Estimates, from a fitted model

For each compound: ML-estimated ion-clamped dielectric constant; ML-estimated coefficient of thermal conductivity [W/(cm K)]; ML-estimated band gap [electron volts]
N2Sn1.4Te0.6O7 = 3.1 0.020 3.63
SrSi₀.₉₂Ge₀.₀₈O₃ = 2.7 0.021 6.57
Pb₂Se₁.₇₆S₀.₂₄ = 22 0.013 0.22
Mg2P4SbIn = 8 0.045 1.71
CdTbP₂Ag = 12 0.019 1.00
Te2MoNi3S10 = 9 0.020 1.02
GeSb2Te6 = 33 0.0060 0.29
Al₀.₆₉Ga₀.₃₁N = 4.4 0.30 4.98
SrAl₃V₄O₁₂ = 4.7 0.042 1.30
rhombohedral Ce₂Ge₂Te₄Se [R3̄m] = 19 0.0071 0.55
hexagonal Al₀.₈₄In₀.₁₆N [P6₃mc] = 4.5 0.16 4.47
AlVO₄ = 3.8 0.044 3.34
PbI₄ = 6.8 0.0045 1.64
Sc₀.₆In₀.₄F₃ = 2.0 0.051 8.12
Li₄BaO₃ = 3.2 0.036 5.54
As₀.₂₂P₀.₇₈ = 11 0.10 0.36
KNaO = 2.8 0.027 3.37
monoclinic CdC₂Cl₂O₂ [C2/m] = 3.0 0.014 4.37
RbI₀.₅₅Cl₀.₄₅ = 2.4 0.016 6.44
Ho2Se3 = 6.8 0.020 2.01
Ge0.15Si0.85As2 = 12 0.043 1.06
CeBrN = 5.9 0.042 2.55
Ge₂Sc₂Te₄Se = 17 0.010 0.52
cubic Bi₂Zr₁.₉Hf₀.₁O₇ [Fm3̄m] = 5.8 0.013 2.84
orthorhombic CrSbI [Pnma] = 10 0.031 0.62
Tl₂Cd₃Se₄ = 7.7 0.0065 1.70
Mg₀.₇₃Eu₀.₂₇Cr₂Te₄ = 11 0.015 0.49
cubic Y₀.₁₃Hf₀.₈₇O₁.₉ [Fm3̄m] = 4.4 0.024 5.50
Cl₆F₆ = 2.9 0.018 3.67
V₁₂Si₃Pd₂Se₂₆ = 12 0.013 0.30
Eu₂NiTe₃ = 12 0.010 0.80
hexagonal In₀.₁₄Ga₀.₈₆As [P6₃mc] = 11 0.072 1.22